Machine-learning estimates, not calculations

| Formula | Space group | Case | Functional | Remark | Result |
|---|---|---|---|---|---|
| zircon-type ZrSiO4 | - | complex of an In substitutional on Zr and a La substitutional on Si | ML-estimated HSE06 | - | binding energy (positive if they attract) (In_Zr(-1) + La_Si(0) → In_Zr–La_Si(-1)) 0.34 eV |
| wurtzite gallium mononitride | - | complex of a Mg substitutional on Ga and an interstitial H atom | ML-predicted HSE06 | - | binding energy (positive if they attract) (Mg_Ga(-1) + H_i(+1) → Mg_Ga–H_i(0)) 1.12 eV |
| BN | F-43m | Mn on B's site next to interstitial Cu | surrogate HSE06 | - | binding energy (positive if they attract) (Mn_B(+1) + Cu_i(+1) → Mn_B–Cu_i(+2)) 0.45 eV |
| sinoite (disilicon dinitride oxide) | - | complex of a C substitutional on Si and a Zr substitutional on Si | ML-estimated HSE06 | - | binding energy (positive if they attract) (C_Si(+1) + Zr_Si(0) → C_Si–Zr_Si(+1)) 0.83 eV |
| c-elemental silicon | - | complex of substitutional Pd and an interstitial Co atom | ML-estimated HSE06 | - | binding energy (positive if they attract) (Pd_Si(-1) + Co_i(+1) → Pd_Si–Co_i(0)) 0.97 eV |
| trigonal lanthanum(III) oxide | P-3m1 | Cl diffusing interstitially, hexagonal, singly positive | surrogate r2SCAN | - | migration barrier 1.2 eV |
| monoclinic hafnium dioxide | P21/c | complex of an Al substitutional on Hf and a Cu substitutional on Hf | estimated HSE06 | - | binding energy (positive if they attract) (Al_Hf(-1) + Cu_Hf(0) → Al_Hf–Cu_Hf(-1)) 1.04 eV |
| cubic yttrium(III) oxide | - | complex of a Be substitutional on Y and a Hf substitutional on Y | ML-estimated HSE06 | - | binding energy (positive if they attract) (Be_Y(+1) + Hf_Y(+1) → Be_Y–Hf_Y(+2)) 0.11 eV |
| bixbyite In2O3 | Ia-3 | Si on In's site next to interstitial Cl | estimated HSE06 | - | binding energy (positive if they attract) (between neutral defects) 0.3 eV |
| monoclinic zirconium oxide | P21/c | Sc diffusing interstitially, monoclinic, triply positive | ML-predicted r2SCAN | - | migration barrier 2.19 eV |
| wurtzite zinc monoxide | P63mc | complex of a F substitutional on O and a P substitutional on Zn | ML-HSE06 | shallow levels aren't counted | transition level above valence band (+4/+2) 1.18 eV |
| α-aluminium oxide | R-3c | complex of a Fe substitutional on Al and a Ga substitutional on Al | ML-estimated HSE06 | - | binding energy (positive if they attract) (Fe_Al(-2) + Ga_Al(0) → Fe_Al–Ga_Al(-2)) 0.1 eV |
| hexagonal carborundum | P63mc | V_C-mediated Li_C diffusion, 4H, doubly negative | ML-estimated HSE06 | - | migration barrier 3.98 eV |
| zinc-blende cadmium(II) telluride | F-43m | complex of a F substitutional on Te and an interstitial O atom | ML-HSE06 | - | binding energy (positive if they attract) (between neutral defects) 0.6 eV |
| Nb | Im-3m | Re migration by the vacancy mechanism, bcc, on Nb's site, paired with a vacancy of Nb | surrogate r2SCAN | - | migration barrier 1.69 eV |
| HfSiO4 | I41/amd | La on Hf's site next to Mo on Si's site | estimated HSE06 | - | binding energy (positive if they attract) (between neutral defects) 3.73 eV |